Output of a DFT surrogate for real and hypothetical materials (not calculations).

* Ca₂Bi₂O₅ (P2₁/c), at 300 K: ML-r²SCAN isotopically pure κph 1.88 W m-1 K-1
* CdZnSi2Sb4 (I-4), temperature: 300: ML-r²SCAN isotope-pure κph at T = 300 K, averaged over directions (BTE, r2SCAN) 9.9 W m-1 K-1
* SrZnCuGeO₄ (P1̄), at 300 K: ML-r²SCAN isotopically pure κph 2.77 W m-1 K-1
* YSb3S9 (P21/m): ML-r²SCAN isotope-pure κph at T = 300 K, averaged over directions (BTE, r2SCAN) 1.48 W m-1 K-1
* Ca2CdSbAs (P3m1), temperature: 300: ML-r²SCAN isotope-pure κph at T = 300 K, averaged over directions (BTE, r2SCAN) 1.51 W m-1 K-1
* low-cristobalite gallium phosphate: ML-r²SCAN isotope-pure κph at T = 300 K, averaged over directions (BTE, r2SCAN) 2.74 W m-1 K-1
* InSiBr₇ (P2₁), at 300 K: ML-r²SCAN isotopically pure κph 0.240 W m-1 K-1
* Sr₃Rh₄O₉ (R3), at 300 K: ML-r²SCAN isotopically pure κph 3.01 W m-1 K-1
* wadeite-type K₂HfSi₃O₉, at 300 K: ML-r²SCAN isotopically pure κph 1.72 W m-1 K-1
* Li₆Mg₇HfP₈ (F4̄3m): ML-r²SCAN isotope-pure κph at T = 300 K, averaged over directions (BTE, r2SCAN) 4.7 W m-1 K-1
* BiTeSe₂Br (Pnma), at 300 K: ML-r²SCAN+rVV10 isotopically pure κph 0.69 W m-1 K-1
* LiTl₂CeF₆ (Fm3̄m), at 300 K: ML-r²SCAN+U isotopically pure κph 0.90 W m-1 K-1
* Ba₄LaLuTa₂O₁₂ (P1̄), at 300 K: ML-r²SCAN isotopically pure κph 1.49 W m-1 K-1
* Ac3AlTe6 (P-1): ML-r²SCAN+D4 isotope-pure κph at T = 300 K, averaged over directions (BTE, r2SCAN) 0.86 W m-1 K-1
* BeCuPtO4 (C2/m), at 300 K: ML-r²SCAN isotopically pure κph 26.4 W m-1 K-1
* barium orthosilicate (P2₁/m), at 300 K: ML-r²SCAN isotopically pure κph 1.31 W m-1 K-1
* PbWO₃F₂ (Ama2), at 300 K: ML-r²SCAN isotopically pure κph 1.11 W m-1 K-1
* Hf₂TiAl₂Fe₃Ru (P1̄): ML-r²SCAN isotope-pure κph at T = 300 K, averaged over directions (BTE, r2SCAN) 10.7 W m-1 K-1
* cubic Mn₃B₇O₁₃Br boracite, at 300 K: ML-r²SCAN+U isotopically pure κph 5.1 W m-1 K-1
* RbV₃O₈ (P2₁/m): ML-r²SCAN+rVV10 isotope-pure κph at T = 300 K, averaged over directions (BTE, r2SCAN) 1.90 W m-1 K-1
* Pb15TiO17 (Pmm2), at 300 K: ML-r²SCAN+rVV10 isotopically pure κph 2.86 W m-1 K-1
* SrPb4O9 (Pmmn): ML-r²SCAN isotope-pure κph at T = 300 K, averaged over directions (BTE, r2SCAN) 2.10 W m-1 K-1
* SrOH (Cmce), at 300 K: ML-r²SCAN isotopically pure κph 4.3 W m-1 K-1
* La3Au3TeSb3 (R3c), temperature: 300: ML-r²SCAN isotope-pure κph at T = 300 K, averaged over directions (BTE, r2SCAN) 1.02 W m-1 K-1
* Ca7In15As15 (P63/mmc), at 300 K: ML-r²SCAN+rVV10 isotopically pure κph 1.83 W m-1 K-1
* BaBi₂Se₄ (R3̄m), at 300 K: ML-r²SCAN+rVV10 isotopically pure κph 1.59 W m-1 K-1
* ZnGaAsS (P4/nbm), at 300 K: ML-r²SCAN+rVV10 isotopically pure κph 17.4 W m-1 K-1
* Sb₂SiSe₅ (P2₁/m), at 300 K: ML-r²SCAN isotopically pure κph 0.73 W m-1 K-1
* MgZn3Te4 (Pmn21), at 300 K: ML-r²SCAN+rVV10 isotopically pure κph 11.4 W m-1 K-1
* Pb₂Bi₂S₄Se (P3̄m1): ML-r²SCAN+rVV10 isotope-pure κph at T = 300 K, averaged over directions (BTE, r2SCAN) 1.29 W m-1 K-1
* Rh₂Sn₃S₃ (R3̄): ML-r²SCAN+rVV10 isotope-pure κph at T = 300 K, averaged over directions (BTE, r2SCAN) 10.5 W m-1 K-1
* CdInGa₂BiSe₇ (P4/nbm), at 300 K: ML-r²SCAN+rVV10 isotopically pure κph 1.05 W m-1 K-1